Task: estimate the ML-r2SCAN shifted to the HSE06 gap result for Mg2ZnMoS6 (Pna21).
Answer: refractive index at 589 nm 3.2

Q: What does ML-r2SCAN+rVV10 shifted to the HSE06 gap give for UP2S6 (P4_2/m)?
A: The refractive index at 589 nm is 2.4.

Task: estimate the ML-r2SCAN shifted to the HSE06 gap result for Sr2GeTiO6 (Fm-3m).
Answer: refractive index at 589 nm 2.1

Task: estimate the ML-r2SCAN shifted to the HSE06 gap result for Nd3TaO7 (Pnma).
Answer: refractive index at 589 nm 2.1

Task: estimate the ML-r2SCAN+U shifted to the HSE06 gap result for BaAs(PO4)2 (I4_1/amd).
Answer: refractive index at 589 nm 1.7

Q: What does ML-r2SCAN shifted to the HSE06 gap give for NaAuF4 (Fddd)?
A: The refractive index at 589 nm is 1.6.

Task: estimate the ML-r2SCAN shifted to the HSE06 gap result for LiCa2Fe2N3 (C2/c).
Answer: refractive index at 589 nm 3.4

Q: What does ML-r2SCAN+rVV10 shifted to the HSE06 gap give for Sr5TeSe4 (R-3m)?
A: The refractive index at 589 nm is 2.3.

Q: What does ML-r2SCAN+rVV10 shifted to the HSE06 gap give for Cs2YBiS4 (P2/m)?
A: The refractive index at 589 nm is 2.6.

Q: What does ML-r2SCAN+U shifted to the HSE06 gap give for RbBa2Ni2F11 (I4/mmm)?
A: The refractive index at 589 nm is 1.6.

Task: estimate the ML-r2SCAN shifted to the HSE06 gap result for PAuSe2S (P4/mbm).
Answer: refractive index at 589 nm 3.2

Q: What does ML-r2SCAN+rVV10 shifted to the HSE06 gap give for Rb7TaAs4 (Pmn2_1)?
A: The refractive index at 589 nm is 3.1.

Q: What does ML-r2SCAN shifted to the HSE06 gap give for CsHSeO3 (P-1)?
A: The refractive index at 589 nm is 1.7.

Q: What does ML-r2SCAN+rVV10 shifted to the HSE06 gap give for AgEr(IO3)4 (P-1)?
A: The refractive index at 589 nm is 2.1.

Q: What does ML-r2SCAN shifted to the HSE06 gap give for Cs3K2TlF6 (R3)?
A: The refractive index at 589 nm is 1.6.

Task: estimate the ML-r2SCAN shifted to the HSE06 gap result for Ag2Ba2NpS5 (C2/m).
Answer: refractive index at 589 nm 2.7

Task: estimate the ML-r2SCAN shifted to the HSE06 gap result for WN2 (P-6m2).
Answer: refractive index at 589 nm 4.0

Task: estimate the ML-r2SCAN+rVV10 shifted to the HSE06 gap result for KRbLi2HfSe4 (P31m).
Answer: refractive index at 589 nm 2.2

Q: What does ML-r2SCAN+rVV10 shifted to the HSE06 gap give for KRb2In3S6 (I4/mcm)?
A: The refractive index at 589 nm is 2.2.

Q: What does ML-r2SCAN shifted to the HSE06 gap give for ordered MnZr0.5Ti0.5O3 (R3m)?
A: The refractive index at 589 nm is 2.3.

Task: estimate the ML-r2SCAN shifted to the HSE06 gap result for CsAgRuF6 (P312).
Answer: refractive index at 589 nm 1.6

Q: What does ML-r2SCAN+rVV10 shifted to the HSE06 gap give for SeS7O8F16 (Pnma)?
A: The refractive index at 589 nm is 1.6.

Task: estimate the ML-r2SCAN+rVV10 shifted to the HSE06 gap result for HgCl (P4_2/mbc).
Answer: refractive index at 589 nm 2.4

Task: estimate the ML-r2SCAN shifted to the HSE06 gap result for La2Nb2Ge2Se4O19 (P-1).
Answer: refractive index at 589 nm 2.0

Task: estimate the ML-r2SCAN shifted to the HSE06 gap result for Rb2TiHF7 (P2_1/m).
Answer: refractive index at 589 nm 1.5

Task: estimate the ML-r2SCAN+U shifted to the HSE06 gap result for InV(PO4)2F2 (P-1).
Answer: refractive index at 589 nm 2.1

Q: What does ML-r2SCAN+rVV10 shifted to the HSE06 gap give for KBeInCl4 (P2_1/m)?
A: The refractive index at 589 nm is 1.9.

Task: estimate the ML-r2SCAN+rVV10 shifted to the HSE06 gap result for K4BaLi8Ti2Te3Se8 (P4_2/mcm).
Answer: refractive index at 589 nm 2.4

Task: estimate the ML-r2SCAN+U shifted to the HSE06 gap result for Ca2Ni3Fe8Sb2O22 (C2/m).
Answer: refractive index at 589 nm 2.2

Q: What does ML-r2SCAN+rVV10 shifted to the HSE06 gap give for C12H15BrN2O2S (P-1)?
A: The refractive index at 589 nm is 1.8.

Task: estimate the ML-r2SCAN+U shifted to the HSE06 gap result for PuCo2Ge4O12 (P4/nbm).
Answer: refractive index at 589 nm 1.9

Task: estimate the ML-r2SCAN+rVV10 shifted to the HSE06 gap result for Ir2Rh3Se10Cl5 (R3m).
Answer: refractive index at 589 nm 3.6